Estimates, from a fitted model

# ML-estimated band gap [electron volts]
Ba2CuFeSO3 = 1.4
CsTeHPbO3 = 2.7
Sr2Nb6W2O21 = 2.5
AlAs0.4Sb0.6 = 1.7
BiFeVS5 = 0.72
RbNiI3 = 1.5
HfS1.74Te0.26 = 1.1
EuMgSnS4 = 2.0
Na0.04MnFeNi0.96O4 = 1.6
Zr2Al2O7 = 5.4
GaSb0.23As0.77 = 0.9
Ce0.4Bi1.6SI2O11 = 3.4
Al2Co3S6 = 1.1
tetragonal B2Pb2Se5 (P41212) = 1.7
cubic InP0.9Sb0.1 (F-43m) = 1.1
PbBi1.8Sb0.2Te4 = 0.20